Surrogate-model predictions for known or invented materials (not simulated directly).

Task: estimate the ML-r2SCAN result for BiIn3Ba3Te6S24 (#5).
Answer: shear modulus 12.6 GPa

Task: estimate the ML-r2SCAN result for WMn2Ba6N4O5 (#4).
Answer: shear modulus 32.7 GPa

Task: estimate the ML-r2SCAN result for Ta6MnZn17Pd8 (I4mm).
Answer: shear modulus 60 GPa

Task: estimate the ML-r2SCAN result for Co21Zn2Ba4Cs2 (#12).
Answer: shear modulus 17.2 GPa

Task: estimate the ML-r2SCAN result for InTaF3 (P-1).
Answer: shear modulus 11.3 GPa

Q: What does ML-r²SCAN+rVV10 give for Ta4XeF22 (#1)?
A: The shear modulus is 7.4 GPa.

Task: estimate the ML-r2SCAN result for Cu4Pd15Cr (#166).
Answer: shear modulus 54 GPa

Q: What does ML-r2SCAN give for Pd9Cr2Sc (#123)?
A: The shear modulus is 60 GPa.

Q: What does ML-r²SCAN+rVV10 give for Pb2GeHf3S10 (#119)?
A: The shear modulus is 25.2 GPa.

Task: estimate the ML-r2SCAN result for Ga9BaN7O4 (#166).
Answer: shear modulus 78 GPa

Task: estimate the ML-r²SCAN+U result for CdPbTeO6 (#8).
Answer: shear modulus 43.1 GPa

Q: What does ML-r²SCAN+U give for double perovskite MoYSr2O6?
A: The shear modulus is 67 GPa.

Q: What does ML-r2SCAN give for Ga2ZnBe3Ni8Ge5 (#8)?
A: The shear modulus is 69 GPa.

Task: estimate the ML-r2SCAN result for CaZn3O4 (#2).
Answer: shear modulus 37.4 GPa

Task: estimate the ML-r2SCAN result for InCa3Sb2N (#71).
Answer: shear modulus 32.0 GPa

Q: What does ML-r2SCAN give for La3PtSi2 (Pnma)?
A: The shear modulus is 29.0 GPa.